ML estimates for materials that may not exist.

Within ML-r2SCAN+U, MnMg14CaO16 in Pmmm is found to have a bulk modulus of 162 GPa.
FeBO3 in R-3c was studied in ML-r2SCAN+U (remark: without LO-TO splitting), where its highest zone-center phonon equals 1245 cm-1.
A (10-1) slab of BiF in C2/m was studied in an ML model of the study of adsorption in HSE06 (starting from r2SCAN's structures), where its adsorption energy of NH3 by HSE06 equals -0.5 eV.
Ba6Te5S in C2/m was studied in ML-r2SCAN+rVV10 (remark: without LO-TO splitting), where its highest zone-center phonon equals 153 cm-1.
NbGaBa2O6 in P63mc was studied in ML-r2SCAN, where its bulk modulus equals 146 GPa.
Within ML-r2SCAN, Au5Mg2 in C2/c is found to have a shear modulus of 28 GPa.
Within ML-r2SCAN+rVV10 with HSE06 band edges, Ru(11-20)/MoS2 monolayer (remark: this method failed a lab check) is found to have an electron barrier of 0.9 eV.
Within ML-r2SCAN+rVV10, a (112) slab of CrInSeF2 in P4/mmm is found to have a surface energy of 0.4 J/m2.
Within ML-HSE06, amorphous Al0.42Ti0.39Ge0.19O1.79 (remark: a learned potential made the glass) is found to have a predicted gap with tail states of 4.3 eV.
A dilute Mn solute in Pt in Fm-3m was studied in ML-r2SCAN, where its heat of solution from its element equals -2.2 eV.
Within ML-LDA, Au4Cu22Pt in F-43m is found to have a bulk modulus of 191 GPa.
Within ML-r2SCAN, AuCuSr in C2/m is found to have a bulk modulus of 54 GPa.
Within ML-r2SCAN+rVV10, the V_Li^{×} defect in NbLi3Te4 in P-43m (Li-rich) is found to have a formation energy of 2.4 eV.
the In0.375Ga0.625As0.9375Sb0.0625/ZnSe interface, coherently strained to (110)-oriented InP was studied in ML-HSE06 + SOC (remark: this method failed a lab check), where its electron barrier from the first layer into the second equals 0.4 eV.
Within ML-r2SCAN+rVV10 with HSE06 band edges, I4/mmm MoSi2(001) on P4/nmm LaSF(001) (remark: this method failed a lab check) is found to have an electron barrier of -0.1 eV.
Within ML-r2SCAN, ordered Hf0.5ZrTi0.5Fe3Al in P3m1 is found to have a predicted band gap of 0.0 eV.